Surrogate-model predictions

## cubic Y₂O₃ (space group Ia-3), defect pair of Be at an interstitial site and Na at an interstitial site
ML-predicted HSE06 results
association energy for Fermi energy at the conduction band edge (positive if bound): 0.23 eV

## HfO2 (space group Pca21), Mo on Hf's site next to W on Hf's site
ML-estimated HSE06 results
association energy for Mo_Hf (q = +2) + W_Hf (q = +2) ⇌ (Mo_Hf–W_Hf) (q = +4) (positive if bound): -0.33 eV

## rhombohedral perovskite LaAlO₃, defect pair of Fe on the La site and Cr at an interstitial site
ML-estimated HSE06 results
association energy for Fe_La (q = 0) + Crᵢ (q = +4) ⇌ (Fe_La–Crᵢ) (q = +4) (positive if bound): 1.02 eV

## bixbyite In₂O₃ (space group Ia-3), defect pair of Be on the In site and C on the O site
ML-estimated HSE06 results
association energy for Be_In (q = -1) + C_O (q = +4) ⇌ (Be_In–C_O) (q = +3) (positive if bound): 3.05 eV

## zinc-blende GaAs (space group F-43m), defect pair of Ca on the Ga site and H at an interstitial site
estimated HSE06 results
association energy for Fermi energy at mid-gap (positive if bound): 0.79 eV

## beta-Ga2O3 (space group C2/m), P on Ga's site next to interstitial Fe
surrogate HSE06 results
association energy for Fermi level at the host's own trapped hole's level (positive if bound): -1.1 eV

## cubic Sc₂O₃ (space group Ia-3), defect pair of Ta on the Sc site and Na at an interstitial site
ML-predicted HSE06 results
association energy for Ta_Sc (q = -2) + Naᵢ (q = +1) ⇌ (Ta_Sc–Naᵢ) (q = -1) (positive if bound): 1.07 eV

## Mg1 O1 (space group Fm-3m), defect pair of Se on the O site and Ti on the Mg site
ML-HSE06 results
association energy for Se_O (q = 0) + Ti_Mg (q = +1) ⇌ (Se_O–Ti_Mg) (q = +1) (positive if bound): 0.42 eV

## zinc-blende BN, defect pair of K on the B site and Sr on the B site
estimated HSE06 results
association energy for K_B (q = -1) + Sr_B (q = -1) ⇌ (K_B–Sr_B) (q = -2) (positive if bound): 0.82 eV

## rutile TiO₂, defect pair of La on the Ti site and Zr on the Ti site
ML-predicted HSE06 results
association energy for Fermi energy at mid-gap (positive if bound): -0.11 eV

## Hf1 O4 Zr1 (space group Pc), defect pair of Ga on the Hf site and La on the Zr site, modeled as an ordered alloy
estimated HSE06 results
association energy for Ga_Hf (q = -3) + La_Zr (q = -1) ⇌ (Ga_Hf–La_Zr) (q = -4) (positive if bound): -0.14 eV

## Hf1 O4 Si1 (space group I4₁/amd), defect pair of C on the O site and Mo on the Hf site
ML-predicted HSE06 results
association energy for C_O (q = +1) + Mo_Hf (q = +1) ⇌ (C_O–Mo_Hf) (q = +2) (positive if bound): 1.54 eV

## Ga1 In1 O4 Zn1 (space group P2/m), defect pair of B on the Zn site and antisite Ga on the Zn sublattice, modeled as an ordered alloy
ML-HSE06 results
association energy for B_Zn (q = +1) + Ga_Zn (q = +1) ⇌ (B_Zn–Ga_Zn) (q = +2) (positive if bound): -0.24 eV

## Si-I, defect pair of Bi at a substitutional site and Co at an interstitial site
ML-predicted HSE06 results
association energy for neutral pair from neutral constituents (positive if bound): 0.24 eV

## C (space group Fd-3m), N on C's site next to interstitial vanadium (V, which isn't a vacancy)
surrogate HSE06 results
association energy for N_C (q = 0) + vanadiumᵢ (q = 0) ⇌ (N_C–vanadiumᵢ) (q = 0) (positive if bound): 3.8 eV

## α-Ge, defect pair of Mn at an interstitial site and O at an interstitial site
ML-estimated HSE06 results
association energy for Mnᵢ (q = +1) + Oᵢ (q = 0) ⇌ (Mnᵢ–Oᵢ) (q = +1) (positive if bound): 0.68 eV